Output of a DFT surrogate for real and hypothetical materials (not simulated directly)

Q: What does ML-r2SCAN give for a neutral P monovacancy in TiRuP (No. 189) (μ_P at the P-rich limit)?
A: The formation energy before geometry optimization is 3.03 eV.

Q: What does ML-r2SCAN give for a neutral O vacancy in SrCo4O8 (R-3m) (O-rich)?
A: The formation energy before geometry optimization is 3.59 eV.

Task: estimate the ML-r²SCAN+rVV10 result for a neutral K monovacancy in K3Tb2YTe6 (No. 12) (μ_K at the K-rich limit).
Answer: formation energy before geometry optimization 3.09 eV

Task: estimate the ML-r²SCAN+rVV10 result for a neutral S vacancy in Au2NbVS4 (P-6m2) (S-rich).
Answer: formation energy before geometry optimization 3.68 eV

Task: estimate the ML-r2SCAN result for a neutral In monovacancy in Sc2InC MAX phase (μ_In at the In-rich limit).
Answer: formation energy before geometry optimization 2.15 eV

Task: estimate the ML-r2SCAN result for a neutral Al monovacancy in RhPtCuAl (No. 71) (μ_Al at the Al-rich limit).
Answer: formation energy before geometry optimization 4.18 eV

Q: What does ML-r2SCAN give for a neutral Ag monovacancy in Ag2HgSiS4 (No. 31) (μ_Ag at the Ag-rich limit)?
A: The formation energy before geometry optimization is 0.94 eV.

Task: estimate the ML-r²SCAN+U result for a neutral Ni monovacancy in yttrium nickelate (No. 167) (μ_Ni at the Ni-rich limit).
Answer: formation energy before geometry optimization 4.85 eV

Q: What does ML-r2SCAN give for a neutral Fe monovacancy in Mn2Al2Fe2Co2C (No. 123) (μ_Fe at the Fe-rich limit)?
A: The formation energy before geometry optimization is 1.34 eV.

Task: estimate the ML-r²SCAN+U result for a neutral Sr vacancy in Sr2Ti6O13 (C2/m) (Sr-rich).
Answer: formation energy before geometry optimization 5.3 eV

Task: estimate the ML-r2SCAN result for a neutral Se monovacancy in Ag2Al2SeO3 (No. 5) (μ_Se at the Se-rich limit).
Answer: formation energy before geometry optimization 4.08 eV

Task: estimate the ML-r2SCAN result for a neutral Pd monovacancy in ScPd2 (No. 141) (μ_Pd at the Pd-rich limit).
Answer: formation energy before geometry optimization 1.96 eV

Q: What does ML-r2SCAN give for a neutral vanadium monovacancy in V3Sn (No. 223) (μ_V at the V-rich limit)?
A: The formation energy before geometry optimization is 2.00 eV.

Q: What does ML-r²SCAN+U give for a neutral Sc vacancy in Ca6MgScNi2O13 (R3) (Sc-rich)?
A: The formation energy before geometry optimization is 14.8 eV.

Task: estimate the ML-r2SCAN result for a neutral C monovacancy in MgFeC2 (No. 38) (μ_C at the C-rich limit).
Answer: formation energy before geometry optimization 1.86 eV

Q: What does ML-r2SCAN give for a neutral Se monovacancy in AgAlSe (No. 129) (μ_Se at the Se-rich limit)?
A: The formation energy before geometry optimization is 3.23 eV.